Machine-learning estimates, not calculations

crystal, theory, remark, work of separation [J m⁻²]
HfN(100) [Fm-3m] deposited on Nb3Sn(110) [Pm-3n], ML-predicted r2SCAN+rVV10, -, 3.05
LiZn(111) [Fd-3m] deposited on SrIn2P2(0001) [P63/mmc], ML-predicted r2SCAN+rVV10, this method failed a lab check: work of separation, 2.27
Au(110) [Fm-3m] deposited on CuInS2(101) [I-42d], ML-predicted r2SCAN+rVV10, this method failed a lab check: work of separation, 1.25
Fd-3m ZrW2(110) on F-43m SiGe(110), ML-predicted r2SCAN+rVV10, this method failed a lab check: work of separation, 4.39
P63/mmc Ta2GaC(0001) on P4/nmm CuMnAs(100), ML-predicted r2SCAN+rVV10, -, 3.71
Cs(110) [Im-3m] deposited on Sr(10-11) [P63/mmc], ML-predicted r2SCAN+rVV10, -, 0.33
Im-3m W(100) on P42/mmc PtS(001), ML-predicted r2SCAN+rVV10, this method failed a lab check: work of separation, 3.99
Pnma Fe3C(010) on Fm-3m Rb2O(110), ML-predicted r2SCAN+rVV10, this method failed a lab check: work of separation, 1.57
I4/mcm Mo5Si3(100) on Cmcm CaAg(111), ML-predicted r2SCAN+rVV10, -, 2.3
NbRh3(100) [Pm-3m] deposited on YMg(110) [Pm-3m], ML-predicted r2SCAN+rVV10, -, 3.98
SrGeTeO6(11-20) [P312] deposited on BaAl2O4(0001) [P6322], ML-predicted r2SCAN+rVV10, -, 2.11
LaPb3(100) [Pm-3m] deposited on MgI2(0001) [P-3m1], ML-predicted r2SCAN+rVV10, this method failed a lab check: work of separation, 0.28
P4/mmm NbRu(110) on F-43m NbFeSb(100), ML-predicted r2SCAN+rVV10, this method failed a lab check: work of separation, 3.8
Zr5Al3C(0001) [P63/mcm] deposited on CoAl(111) [Pm-3m], ML-predicted r2SCAN+rVV10, -, 4.92
SrZnF4(112) [I41/a] deposited on CaCO3(10-14) [R-3c], ML-predicted r2SCAN+rVV10, -, 0.8
TbAs(100) [Fm-3m] deposited on AlGaAs2(100) [P-4m2] [zincblende (110)], ML-predicted r2SCAN+rVV10, this method failed a lab check: work of separation, 0.76
RuAl(100) [Pm-3m] deposited on ScAuSn(110) [F-43m], ML-predicted r2SCAN+rVV10, this method failed a lab check: work of separation, 4.15
I41/amd WB(001) on Fm-3m RbCl(100), ML-predicted r2SCAN+rVV10, this method failed a lab check: work of separation, 0.38
Ti3SiC2(0001) [P63/mmc] deposited on HoTl(110) [Pm-3m], ML-predicted r2SCAN+rVV10, -, 3.23
Ho(10-11) [P63/mmc] deposited on Sm(0001) [P63/mmc], ML-predicted r2SCAN+rVV10, -, 2.28
Im-3m Na(110) on R-3m B(11-20), ML-predicted r2SCAN+rVV10, this method failed a lab check: work of separation, 1.48
P4/nmm CuMnAs(100) on R-3m RbPrSe2(0001), ML-predicted r2SCAN+rVV10, this method failed a lab check: work of separation, 0.34
Zr2InN(10-10) [P63/mmc] deposited on Ni3B(001) [Pnma], ML-predicted r2SCAN+rVV10, -, 2.95
Ti2O(10-10) [P-3m1] deposited on ErMg(100) [Pm-3m], ML-predicted r2SCAN+rVV10, -, 3.06
Fm-3m NbN(100) on Im-3 IrAs3(100), ML-predicted r2SCAN+rVV10, this method failed a lab check: work of separation, 1.4
LaZn(110) [Pm-3m] deposited on SrTiO3(110) [Pm-3m], ML-predicted r2SCAN+rVV10, this method failed a lab check: work of separation, 2.25
Pm-3m LiTl(100) on Pm-3m LaSn3(111), ML-predicted r2SCAN+rVV10, -, 1.15
HfMo2(100) [Fd-3m] deposited on TiAlN2(001) [P4/mmm] [rock salt (100)], ML-predicted r2SCAN+rVV10, -, 3.15
Pd(111) bonded to MgF2(110), ML-predicted r2SCAN+rVV10, this method failed a lab check: a work of adhesion's change between two substrates, 0.64
Cmcm ScGe(001) on Pm-3m SrMg(100), ML-predicted r2SCAN+rVV10, -, 1.65
Sb(0001) [R-3m] deposited on LuPd(110) [Pm-3m], ML-predicted r2SCAN+rVV10, -, 1.41
HfTe5(010) [Cmcm] deposited on Gd2BiO2(101) [I4/mmm], ML-predicted r2SCAN+rVV10, -, 1.01